Surrogate-model predictions

Calculations on gallium on the cadmium site paired with molybdenum on the cadmium site in zinc-blende CdTe (space group F-43m) with ML-predicted HSE06 yield a binding energy in the neutral charge state of 0.08 eV.
With estimated HSE06, we obtain for Al occupying one Ga site immediately neighbouring the As vacancy in In0.5Ga0.5As, with In and Ga in alternate (001) planes (the real alloy is mostly random) a neutral complex dissociation energy of 0.06 eV.
With ML-r2SCAN, we obtain for substitutional B on the Y sublattice diffusing with a Y vacancy [-3] in YOF (space group R-3m) (rhombohedral) a migration barrier of 2.54 eV.
Calculations on O substituting for C and Cu at an interstitial site on neighbouring sites in 4H-SiC (space group P63mc) with estimated HSE06 yield a E_B (neutral) of 1.71 eV.
With surrogate HSE06, we obtain for F on the N sublattice in the first coordination shell of Sn at a site normally held by B in cubic BN an energy released by the reaction F_N(+1) + Sn_B(+1) → F_N–Sn_B(+2) of 0.6 eV.
Calculations on the nearest-neighbour pair of a single Be atom replacing Zr and an extra Mn atom between lattice sites in HfZrO4 (space group Pc) (an ordered alloy) with surrogate HSE06 yield a binding energy at E_F = mid-gap of 2.42 eV.
Calculations on an iron interstitial beside a vacant silicon site in diamond cubic Si (space group Fd-3m) with ML-predicted HSE06 (remark: shallow levels aren't counted) yield a (0/-1) level measured from the valence band maximum of 0.81 eV.
Calculations on Mg on Si's site next to a vacancy of Si in α-quartz SiO2 with ML-HSE06 (remark: shallow levels aren't counted) yield a transition level above valence band (-1/-2) of 3.7 eV.
Calculations on the S_O–V_O complex in the +2 charge state in ZrSiO4 (zircon-type) with surrogate r2SCAN yield a hopping barrier for long-range diffusion of 2.34 eV.
Calculations on the nearest-neighbour configuration of the Ti-on-In substitution and S on the O sublattice in bixbyite In2O3 (space group Ia-3) with ML-predicted HSE06 yield a binding energy (positive if they attract) (Fermi level at the conduction band's bottom) of 0.05 eV.
With ML-estimated HSE06, we obtain for the Te_O-C_i pair in rutile SnO2 (space group P42/mnm) a binding energy (positive if they attract) (between neutral defects) of 0.49 eV.
With estimated HSE06, we obtain for a single W atom replacing Hf paired with substitutional Ta on the Hf site at nearest-neighbour distance in monoclinic HfO2 a defect-pair binding energy for Ta_Hf(-1) + W_Hf(-1) → Ta_Hf–W_Hf(-2) of 0.01 eV.